Within ML-r2SCAN+rVV10 with HSE06 band edges, Te on Sb's site in Rb2AgSb (Cmcm) (in the growth that favours it most) (remark: further charges may be stable) is found to have a midgap formation energy of 0.8 eV.
Within ML-r2SCAN+rVV10 with HSE06 band edges, a bromine atom occupying a sulfur lattice site (BrS) in YPSe$_{3}$S (P$\bar{1}$) (in the growth limit that most favours this defect) (remark: further charges may be stable) is found to have a midgap formation energy of 1.1 eV.
Within ML-r2SCAN with HSE06 band edges, O vacancy in Bi4Si3O12 (I-43d) (in the growth that favours it most) (remark: further charges may be stable) is found to have a midgap formation energy of 2.1 eV.
A lanthanum atom occupying a strontium lattice site (LaSr) in Sr$_{2}$MgMoO$_{6}$ (I4/m) (in the growth limit that most favours this defect) was studied in ML-r2SCAN with HSE06 band edges (remark: further charges may be stable), where its midgap formation energy equals -1.4 eV.
Within ML-r2SCAN with HSE06 band edges, interstitial hydrogen (H$_{\mathrm{i}}$) in strontium vanadate fluorapatite (Sr$_{5}$V$_{3}$O$_{12}$F) (in the growth limit that most favours this defect) (remark: further charges may be stable) is found to have a midgap formation energy of 0.5 eV.
Within an ML model of the study of a defect (r2SCAN+rVV10, against HSE06's band edges), an aluminum atom occupying a hafnium lattice site (AlHf) in HfBeO$_{3}$ (Cc) (remark: further charges may be stable) is found to have a formation energy of the defect with the Fermi level at mid-gap, under growth conditions that favour it of 0.8 eV.
Within ML-r2SCAN with HSE06 band edges, a germanium-site vacancy (VGe) in BeMgGe$_{2}$As$_{4}$ (I$\bar{4}$) (in the growth limit that most favours this defect) (remark: further charges may be stable) is found to have a midgap formation energy of 1.7 eV.
Within ML-r2SCAN with HSE06 band edges, interstitial Nb in GdNbO4 (P2/c) (in the growth that favours it most) (remark: further charges may be stable) is found to have a midgap formation energy of 0.8 eV.
Within ML-r2SCAN with HSE06 band edges, antisite vanadium on the strontium sublattice in SrV$_{2}$O$_{6}$ (C2/m) (in the growth limit that most favours this defect) (remark: further charges may be stable) is found to have a midgap formation energy of 0.3 eV.
Within ML-r2SCAN with HSE06 band edges, a tin atom occupying an indium lattice site (SnIn) in Cu$_{2}$InGaS$_{4}$ (I$\bar{4}$) (in the growth limit that most favours this defect) (remark: further charges may be stable) is found to have a midgap formation energy of 0.5 eV.
Interstitial H in ScSiTe3 (R-3) was studied in an ML model of the study of a defect (r2SCAN+rVV10, against HSE06's band edges) (remark: further charges may be stable), where its formation energy of the defect with the Fermi level at mid-gap, under growth conditions that favour it equals 1.6 eV.
A gadolinium-site vacancy (VGd) in Gd$_{2}$OS$_{2}$ (P$\bar{1}$) (in the growth limit that most favours this defect) was studied in ML-r2SCAN+rVV10 with HSE06 band edges (remark: further charges may be stable), where its midgap formation energy equals 2.3 eV.
A tungsten atom occupying an antimony lattice site (WSb) in CaAgSb (Pnma) (in the growth limit that most favours this defect) was studied in ML-r2SCAN with HSE06 band edges (remark: further charges may be stable), where its midgap formation energy equals 3.6 eV.
As on Sn's site in SnF4 (I4/mmm) (in the growth that favours it most) was studied in ML-r2SCAN+rVV10 with HSE06 band edges (remark: further charges may be stable), where its midgap formation energy equals 0.0 eV.
A manganese atom occupying a tantalum lattice site (MnTa) in YTaO$_{4}$ (P2$_{1}$/c) (in the growth limit that most favours this defect) was studied in ML-r2SCAN with HSE06 band edges (remark: further charges may be stable), where its midgap formation energy equals 0.5 eV.
Interstitial hydrogen (H$_{\mathrm{i}}$) in In$_{2}$Te$_{5}$ (Cc) was studied in an ML model of the study of a defect (r2SCAN+rVV10, against HSE06's band edges) (remark: further charges may be stable), where its formation energy of the defect with the Fermi level at mid-gap, under growth conditions that favour it equals 1.4 eV.